| Crystal | Space group | Method | Remark | Estimated band gap [eV] |
|---|---|---|---|---|
| tetragonal SrZr2Sc3Nb10 intermetallic | P4/mmm | ML-r2SCAN | - | 0.00 |
| orthorhombic NbRh2Pd2 intermetallic | Cmcm | ML-r2SCAN | - | 0.00 |
| orthorhombic Ba3PbO4 (barium lead oxide) | Pmn2_1 | ML-r2SCANh | - | 3.37 |
| YZnInTe3 | P21/m | ML-r2SCAN+rVV10 | - | 0.96 |
| ScBiSbSe4Cl | C2/m | ML-r2SCAN+rVV10 | - | 1.19 |
| monoclinic Cs3Sr2PuO6 (cesium strontium plutonium oxide) | C2/m | ML-r2SCAN+U | - | 1.87 |
| tetragonal NdIr2B2 (neodymium iridium boride) | P4/mmm | ML-r2SCAN+rVV10 | 4f levels left out | 0.00 |
| trigonal CaScPd2Ga2 intermetallic | P-3m1 | ML-r2SCAN | - | 0.00 |
| hexagonal FrAcO2 (francium actinium oxide) | P6_3/mmc | ML-r2SCAN | - | 2.84 |
| tetragonal MgCoZn intermetallic | P4_122 | ML-r2SCAN | - | 0.00 |
| orthorhombic LiV3Cu3 intermetallic | Cmmm | ML-r2SCAN | - | 0.00 |
| tetragonal K5AgAs2 (potassium silver arsenide) | I-42d | ML-r2SCAN+rVV10 | - | 1.00 |
| orthorhombic PtSnSe3 (platinum tin selenide) | Pnma | ML-r2SCAN+rVV10 | - | 0.00 |
| orthorhombic KBaSn4I4Br7 | Pnma | ML-r2SCAN+rVV10 | - | 2.47 |
| monoclinic LaPdAgSb2 (lanthanum palladium silver antimonide) | Cc | ML-r2SCAN | - | 0.00 |
| tetragonal Sc3Ru5Si2 (scandium ruthenium silicide) | P4/mbm | ML-r2SCAN | - | 0.00 |
| tetragonal CaNiRuSi2 (calcium nickel ruthenium silicide) | I-4m2 | ML-r2SCAN | - | 0.00 |
| hexagonal Ag2Sn intermetallic | P6_3/mmc | ML-r2SCAN | - | 0.00 |
| Zr4MoZn3 | C2221 | ML-r2SCAN | - | 0.00 |
| hexagonal Be2AlSbTe2 | P6_3mc | ML-r2SCAN+rVV10 | - | 1.74 |
| hexagonal ScZnAu intermetallic | P6_3/mmc | ML-r2SCAN | - | 0.00 |
| orthorhombic NaAlGeSe4 | I222 | ML-r2SCAN+rVV10 | - | 1.94 |
| Sr8Ba2NiPt | Ibca | ML-r2SCAN | - | 0.00 |
| triclinic Cu2TiO3(SeO3) | P-1 | ML-r2SCAN+rVV10 | - | 1.06 |